Properties predicted by machine learning

## BaAlGa2 in No. 63
ML-r2SCAN meta-GGA results
width of hyperbolic range: 0.000 eV

## In6Ni5Rh3Se20 in No. 12
ML-r2SCAN meta-GGA results
Debye temperature of the mean phonon frequency: 289 K

## Pd3AuB in No. 38
ML-r2SCAN meta-GGA results
width of hyperbolic range: 0.000 eV

## K2LiNdZnF8 in No. 9
ML-r2SCAN meta-GGA results
largest longitudinal e: 0.40 C/m²

## NaPbInF6 in No. 102
ML-r2SCAN meta-GGA results
hole density of states mass: 6.7 m_e

## Ge2SnSe6 in C2/c
ML-r2SCAN+rVV10 and r2SCAN results
electron polaron binding: 16 meV

## PaTaO5 in No. 15
ML-r2SCAN+rVV10 results
estimated least direct gap: 3.21 eV

## LaAlTeO6 in No. 163
ML-HSE06 hybrid DFT results
electronic polarisability: 12.2 Å³ per formula unit

## Ca6Ru2NBr12F in No. 128
ML-r2SCAN meta-GGA results
Young's modulus: 40.6 GPa

## Sn25H28N2O12S2 in No. 1
ML-r2SCAN+rVV10 shifted to the HSE06 gap results
onset of direct absorption at 10 per μm: 3.07 eV

## La2ZnGa6Ni2 in No. 107
ML-r2SCAN meta-GGA results
spin polarisation at Fermi level: -1 %

## MnNbN in No. 123
ML-r2SCAN meta-GGA results
magnetisation: 0.004 T

## RbNb(AsO4)2 in No. 12
ML-r2SCAN shifted to the HSE06 gap results
onset of direct absorption at 10 per μm: 4.87 eV

## C6H3Ag2N3Te7 in No. 4, (101)-oriented surface
ML-r2SCAN+rVV10 results
estimated gap at face: 0.73 eV

## BaPaAsO6 in P-31c
ML-r2SCAN shifted to the HSE06 gap results
refractive index at 589 nm (across c): 1.92

## Rb2PtBr3Cl in No. 38
ML-r2SCAN+rVV10 shifted to the HSE06 gap results
refractive index at 589 nm: 1.80